Neural-network predictions for possibly hypothetical materials (not simulated directly):

compound & space group & theory & estimated band gap [eV] \\
\hline
H10C16BrClO12 & P-1 & ML-DFT-HSE06 & 3.35 \\